RbScBeC$_{2}$O$_{7}$ (P6$_{3}$/m) was studied in ML-r²SCAN, where its vibrational free energy F$_{vib}$ at T = 200 K equals 90.6 meV/atom.
Mn3Zn2 (C2/m) was studied in ML-r²SCAN, where its vibrational free energy F$_{vib}$ at T = 200 K equals 7.6 meV/atom.
Within ML-r2SCAN+U, Fe$_{2}$HfF$_{8}$ (I$\bar{4}$2m) is found to have a vibrational free energy F$_{vib}$ at T = 200 K of 34.2 meV/atom.
Ta$_{5}$(NH$_{2}$)N$_{8}$ (Cmcm) was studied in ML-r²SCAN, where its vibrational free energy F$_{vib}$ at T = 200 K equals 95.1 meV/atom.
Hg$_{2}$SBrCl (C2/m) was studied in ML-r2SCAN+rVV10, where its vibrational free energy F$_{vib}$ at T = 200 K equals -19.4 meV/atom.
Y$_{6}$Au$_{23}$ (I4/m) was studied in ML-r²SCAN, where its vibrational free energy F$_{vib}$ at T = 200 K equals -27.0 meV/atom.
Within ML-r²SCAN, GaTaO$_{4}$ (Pbcn) is found to have a vibrational free energy F$_{vib}$ at T = 200 K of 63.3 meV/atom.
Within ML-r2SCAN+U, Mg$_{2}$TiO$_{3}$ (P$\bar{3}$m1) is found to have a vibrational free energy F$_{vib}$ at T = 200 K of 64.7 meV/atom.
Ag$_{12}$Bi$_{8}$As$_{9}$P$_{3}$O$_{48}$ (Cmm2) was studied in ML-r²SCAN, where its vibrational free energy F$_{vib}$ at T = 200 K equals 45.0 meV/atom.
Pd$_{8}$CuP$_{2}$ (C2/m) was studied in ML-r²SCAN, where its vibrational free energy F$_{vib}$ at T = 200 K equals 4.4 meV/atom.
Within ML-r2SCAN+U, Zn$_{5}$CoSi$_{6}$O$_{18}$ (P$\bar{1}$) is found to have a vibrational free energy F$_{vib}$ at T = 200 K of 77.9 meV/atom.
Within ML-r²SCAN, CaZrN$_{2}$ (P3m1) is found to have a vibrational free energy F$_{vib}$ at T = 200 K of 53.2 meV/atom.
Within ML-r²SCAN, Ti6Al2V2B2C7 (R3m) is found to have a vibrational free energy F$_{vib}$ at T = 200 K of 78.7 meV/atom.
TiCa(BN$_{2}$)$_{2}$ (P2$_{1}$/m) was studied in ML-r²SCAN, where its vibrational free energy F$_{vib}$ at T = 200 K equals 100.5 meV/atom.
Sr$_{6}$CaTi(BO$_{3}$)$_{6}$ (R$\bar{3}$) was studied in ML-r²SCAN, where its vibrational free energy F$_{vib}$ at T = 200 K equals 76.1 meV/atom.
Within ML-r²SCAN, NiAl10O16 (R3m) is found to have a vibrational free energy F$_{vib}$ at T = 200 K of 87.0 meV/atom.
Within ML-r²SCAN, Zn6Ni7Ti16 (Fm-3m) is found to have a vibrational free energy F$_{vib}$ at T = 200 K of 16.5 meV/atom.
Within ML-r²SCAN, K3LaMnGeO7 (P4/nmm) is found to have a vibrational free energy F$_{vib}$ at T = 200 K of 40.3 meV/atom.
Zn$_{4}$CoO$_{5}$ (P2/c) was studied in ML-r2SCAN+U, where its vibrational free energy F$_{vib}$ at T = 200 K equals 42.9 meV/atom.
GePSe$_{3}$ (P$\bar{3}$1m) was studied in ML-r2SCAN+rVV10, where its vibrational free energy F$_{vib}$ at T = 200 K equals 5.7 meV/atom.
SnSeS (Amm2) was studied in ML-r2SCAN+rVV10, where its vibrational free energy F$_{vib}$ at T = 200 K equals 4.9 meV/atom.
Within ML-r²SCAN, Ca$_{3}$UO$_{6}$ (R$\bar{3}$) is found to have a vibrational free energy F$_{vib}$ at T = 200 K of 47.6 meV/atom.
Within ML-r2SCAN+U, Ga$_{2}$TiRuO$_{6}$ (C2/m) is found to have a vibrational free energy F$_{vib}$ at T = 200 K of 61.6 meV/atom.
MnPtSe$_{4}$ (C2/m) was studied in ML-r2SCAN+rVV10, where its vibrational free energy F$_{vib}$ at T = 200 K equals 5.8 meV/atom.